Estimates for ideal, clean interfaces

crystal, theory, remark, interface separation energy [J m-2]
tetragonal zirconium silicon sulfide (001) deposited on cubic iron(100), surrogate r2SCAN+rVV10, -, 1.8
C2/m NbAs2(001) on Pnnm FeSe2(010), surrogate r2SCAN+rVV10, this method failed a lab check: work of separation, 2.17
cubic magnesium selenide (100) deposited on trigonal CaMg2As2(0001), surrogate r2SCAN+rVV10, -, 0.67
tetragonal Hf3Ge(110) deposited on cubic gallium arsenide (110), surrogate r2SCAN+rVV10, this method failed a lab check: work of separation, 2.98